Values estimated by a neural network for real and hypothetical materials:

ML-r2SCAN run on Be4FeCo (P3m1, trigonal) finished: logarithmic volume derivative of the magnetic moment = 1.55
ML-r2SCAN+U+rVV10 shifted to the HSE06 gap run on C10H26Co3B4O20P4 (P-1, triclinic) finished: refractive index n (λ → ∞) = 1.588